Properties predicted by machine learning for materials that may not exist

We ran ML-r²SCAN+rVV10 on the (010) surface of HgTa2S4 (space group P2/c) and found that its E<sub>surf</sub> is 0.24 J/m^2.
We ran ML-r²SCAN on Co<sub>6</sub>Fe<sub>9</sub>Ga<sub>5</sub>As<sub>5</sub> (space group #115) and found that its plasma energy is 3.05 eV.
We ran ML-r²SCAN with HSE06's shift on glassy Ga<sub>30</sub>Mg<sub>14</sub>S<sub>16</sub>Se<sub>40</sub> (remark: a learned potential made the glass; this method failed a lab check) and found that its predicted Tauc optical gap is 2.25 eV.
We ran ML-r²SCAN+rVV10 on the (100) surface plane of IrNbSi (space group #62) and found that its E<sub>vac</sub> − E<sub>F</sub> is 3.63 eV.
When the (11-8) surface plane of LaSrN<sub>2</sub> (space group #12) is calculated with ML-r²SCAN, the E<sub>surf</sub> is 0.60 J/m^2.
We ran ML-r²SCAN with HSE06 band edges on the point defect Mg<sub>Al</sub> in AlLaO<sub>3</sub> (space group #63) (in the growth that favours it most) (remark: further charges may be stable) and found that its energy of defect formation with the Fermi level at the gap centre is 0.27 eV.
We ran ML-r²SCAN with HSE06 band edges on the point defect Se<sub>N</sub> in Zr<sub>2</sub>ScCsN<sub>4</sub> (space group #166) (remark: further charges may be stable) and found that its trap level E<sub>t</sub> − E<sub>v</sub> (+/0) is 1.86 eV.
When C<sub>16</sub>H<sub>12</sub>Ag<sub>2</sub>N<sub>8</sub> (space group #2) is calculated with ML-r²SCAN+rVV10, the bulk modulus B is 18.6 GPa.